Al₂F₂₇Ga₃OV₆ in Amm2, No. 38
functional: ML-r2SCAN+U and HSE06
ionic dielectric constant ε_ion: 3.73

SrPd₅ (0001)/As₂Te₃ (100) stack
functional: ML-r2SCAN+rVV10 with HSE06 band edges
remark: this method failed a lab check
barrier height ΦBp: 0.44 eV

Ba₁₁Br₆CuFe₆O₁₉ in Pm, No. 6
functional: ML-r2SCAN+U
largest sphere-integrated spin magnetisation: 3.78 μB

CaO₁₂Sr₃Ti₄ in I4mm, No. 107
functional: ML-HSE06
electronic part of the polarisability (αel): 32.2 Å³ per formula unit

O₆Sb₂Te (001) in P-1, No. 2, from the bulk band edges
functional: ML-r2SCAN
E_vac − E_CBM: 3.25 eV

Y5Mg3Zn3Ag4 in P-4m2
functional: ML-r2SCAN
ε2^inter(3 eV): 7.47

B₂Na₂O₆Pb in R-3, No. 148
functional: ML-r2SCAN
electron density-of-states effective mass: 0.73 mₑ

CaGa₄ in I4/m, No. 87
functional: ML-r2SCAN
R(450 nm): 64.1 %

Be2Pd6Al in P-3m1
functional: ML-r2SCAN
maximum Drude plasma frequency: 5.63 eV

InAs₀.₈₁₂₅P₀.₁₈₇₅/In₀.₁₈₇₅Al₀.₈₁₂₅As₀.₅Sb₀.₅ heterojunction, coherently strained to (001)-oriented GaSb
functional: ML-HSE06+SOC
predicted band gap Eg of In₀.₁₈₇₅Al₀.₈₁₂₅As₀.₅Sb₀.₅: 1.40 eV

CrO₆PuSr₂ in C2/m, No. 12
functional: ML-r2SCAN+U
magnetization: 0.045 T

PtAgAu4 in Cmcm
functional: ML-r2SCAN
stiffness matrix element C12: 139 GPa

F₄La₂S in P4₂/mnm, No. 136
functional: ML-HSE06
predicted minimum vertical gap between the valence and conduction bands: 5.05 eV

MgRu₂Si₂Ta in Pm, No. 6
functional: ML-r2SCAN
maximum Drude plasma frequency: 3.63 eV

As₄Ca₂MgNi₃ in P-4m2, No. 115
functional: ML-r2SCAN
ε2^inter(1.25 eV): 14.8

Dy₃Sc₁₂V in P4/mmm, No. 123
functional: ML-r2SCAN
minimum plasma frequency: 1.28 eV

BBaF₃O in P2₁/c, No. 14
functional: ML-HSE06
sub-bandgap reflectance: 0.0442

FMo₅ in Cmmm, No. 65
functional: ML-r2SCAN
average interband ε₂ between 800 and 2500 nm: 46.8

ordered In₀.₅Ga₀.₅As₀.₅P₀.₅ in C2/m, No. 12, absolute temperature 300 K
functional: ML-r2SCAN+rVV10
lattice thermal conductivity along the c axis: 19.7 W/mK

Ac2H4Te in R-3m
functional: ML-r2SCAN+SOC
conduction band spin splitting parameter αc: 0.0000 eV Å

amorphous S50In25Zn25 oxide
functional: ML-r2SCAN+rVV10
remark: a learned potential made the glass
average coordination number of the cations: 4.48

amorphous Ti44Ta38Nb18 oxide
functional: ML-r2SCAN+rVV10
remark: a learned potential made the glass
bond length averaged over all bonds: 1.947 Å

α-silicon nitride-type Si₃N₄ (10−10) covered by Bi (0001)
functional: ML-r2SCAN+rVV10
remark: this method failed a lab check
contact angle θ: 16 degrees

CoF₆LiRb₂ (101) in Immm, No. 71, from the bulk band edges
functional: ML-r2SCAN+U
E_vac − E_CBM: 4.02 eV

NSe₂V₂ in P-3m1, No. 164
functional: ML-r2SCAN+rVV10
shear sound velocity: 2.48 km/s

AlCa₈Cu₈Ni₃ in I4/mmm, No. 139
functional: ML-r2SCAN
energy of formation including the spin-orbit interaction: -0.12 eV atom⁻¹

As₆MgMn₆ in Immm, No. 71
functional: ML-r2SCAN
minimum plasma frequency: 2.28 eV

AgNi₃Sr₂ in P6₃/mmc, No. 194
functional: ML-r2SCAN
total solar absorptance of an opaque surface: 42.6 %

BiLa₈Sb₆Te in Immm, No. 71
functional: ML-r2SCAN+rVV10
CIELAB lightness L*: 65.9

As₄Pd₃Y₂Zn in P-4m2, No. 115
functional: ML-r2SCAN
volume-specific absorption cross-section σ_abs/V of a small sphere in H₂O (700–1350 nm): 6.69 μm²/μm³

CoAu3Sb8 in R-3
functional: ML-r2SCAN
free-carrier plasma energy without interband screening: 3.61 eV

IrSiZr in Pnma, No. 62
functional: ML-r2SCAN
Debye temperature TD: 436 K